These calculated values have been blurred a little, so none is exact

Compound & Symmetry & Case & Method & Remark & Result \\
\hline
wurtzite GaN & P63mc & B on Ga's site next to B on Ga's site & approximate DFT-HSE06 & - & association energy (positive if bound) for E$_F$ at the VBM 0.45 eV \\
hafnia & P2$_1$/c, no. 14 & diffusion of interstitial Ni, monoclinic, doubly positive & approximate DFT-HSE06 & At the highest saddle the closed shell isn't the lowest electronic state; If the spin changes on the way, to 2 unpaired electrons, the barrier in r2SCAN could be as low as 3.27 eV; If the spin changes on the way, to 2 unpaired electrons, the barrier in HSE06 could be as low as 3.10 eV & 2D migration barrier in the (1 0 0) plane 4.45 eV \\
C & Fd-3m & N on C's site next to Sn on C's site & approximate DFT-HSE06 & - & association energy (positive if bound) for neutral pair from neutral constituents 0.94 eV \\
STO & I4/mcm, no. 140 & diffusion of interstitial Cu, tetragonal, doubly positive, unpaired electrons: 1 & approximate DFT-HSE06 & - & migration barrier for 3D percolation 1.92 eV \\
wurtzite AlN & P63mc & Ca on Al's site next to a vacancy of Al & approximate DFT-HSE06 & Ca_Al–v_Al(+1) can rearrange into a lower defect; the host may rearrange around Ca_Al–v_Al(+1); the host may rearrange around Ca_Al–v_Al(0); Ca_Al–v_Al can rearrange into a lower defect & (0/+1) thermodynamic transition level above the valence band edge 1.16 eV \\
4H-silicon carbide & P6$_3$mc, no. 186 & complex formed by a P atom occupying a C lattice site and a vanadium atom occupying a Si lattice site & approximate DFT-HSE06 & - & (0/+1) thermodynamic transition level above the valence band edge 1.87 eV \\
alpha-Al2O3 & R-3c & Mg on Al's site next to Ti on Al's site & approximate DFT-HSE06 & - & association energy (positive if bound) for Mg$_{Al}$′ + Ti$_{Al}$′ -> (Mg$_{Al}$-Ti$_{Al}$)′′ -0.28 eV \\
diamond cubic Si & Fd-3m & Au on Si's site next to interstitial C & approximate DFT-HSE06 & Au_Si–C_i(-1) can rearrange into a lower defect; Au_Si–C_i can rearrange into a lower defect & (-2/-1) thermodynamic transition level above the valence band edge 0.79 eV \\
beta-gallium(III) oxide & C2/m, no. 12 & Ca–Si complex (Ca$_{Ga}$–Si$_{Ga}$) & approximate DFT-HSE06 & - & (0/+1) thermodynamic transition level above the valence band edge 0.8 eV \\
alpha-quartz GeO2 & P3121 & Y on Ge's site next to a vacancy of O & approximate DFT-HSE06 & the host may rearrange around Y_Ge–v_O(-1) & (-1/+1) thermodynamic transition level above the valence band edge 3.75 eV \\
MgO & Fm-3m & Al migration by the interstitial mechanism, rock-salt, charge +3 & approximate DFT-r2SCAN & - & migration barrier for 3D percolation 0.74 eV \\
zinc-blende GaAs & F-43m & As on Ga's site next to C on As's site & approximate DFT-HSE06 & - & (-1/0) thermodynamic transition level above the valence band edge 1.54 eV \\
h-boron nitride & P6$_3$/mmc, no. 194 & N–O complex (N$_{B}$–O$_{N}$) & approximate DFT-HSE06 & - & association energy (positive if bound) for N$_{B}^{×}$ + O$_{N}^{•}$ -> (N$_{B}$-O$_{N}$)$^{•}$ 0.84 eV \\
m-zirconium dioxide & - & Cl–N complex (Cl$_{O}$–N$_{O}$) & approximate DFT-HSE06 & the host may rearrange around Cl_O–N_O(+2) & association energy (positive if bound) for Cl$_{O}^{•}$ + N$_{O}^{•}$ -> (Cl$_{O}$-N$_{O}$)$^{••}$ 0.3 eV \\
2H-tungsten diselenide & - & Mo–P complex (Mo$_{W}$–P$_{Se}$) & approximate DFT-HSE06 & - & association energy (positive if bound) for neutral pair from neutral constituents -0.31 eV \\
C-type scandia & - & Mg–Zr complex (Mg$_{Sc}$–Zr$_{Sc}$) & approximate DFT-HSE06 & - & (0/+1) thermodynamic transition level above the valence band edge -0.11 eV \\
cubic yttria & - & Zr–vacancy complex (Zr$_{Y}$–V$_{O}$) & approximate DFT-HSE06 & - & association energy (positive if bound) for Zr$_{Y}^{•}$ + V$_{O}^{•}$ -> (Zr$_{Y}$-V$_{O}$)$^{••}$ -0.74 eV \\
β-silicon nitride & - & Ti–H complex (Ti$_{Si}$–H$_{i}$) & approximate DFT-HSE06 & some electrons of Ti_Si–H_i(-3) may be the host's own & association energy (positive if bound) for Ti$_{Si}$′′ + H$_{i}$′ -> (Ti$_{Si}$-H$_{i}$)′′′ -0.04 eV \\
α-quartz silicon dioxide & - & Hf–S complex (Hf$_{Si}$–S$_{O}$) & approximate DFT-HSE06 & some electrons of Hf_Si–S_O(-2) may be the host's own; the host may rearrange around Hf_Si–S_O(-2) & (-2/0) thermodynamic transition level below the conduction band edge 0.98 eV \\
cubic indium(III) oxide & - & Mg–Sn complex (Mg$_{In}$–Sn$_{In}$) & approximate DFT-HSE06 & - & association energy (positive if bound) for neutral pair from neutral constituents 2.43 eV \\